Surrogate-model predictions

- monoclinic hafnium dioxide [P21/c, no. 14], tantalum–copper defect pair (Ta_{Hf}–Cu_{i}): ML-DFT-HSE06 (remark: shallow levels aren't counted) (0/-) acceptor level above the valence band 4.84 eV
- 4H-SiC [P63mc], Ag on C's site next to Al on C's site: ML-estimated DFT-HSE06 (remark: shallow levels aren't counted) (-/2-) double acceptor level above the valence band 1.97 eV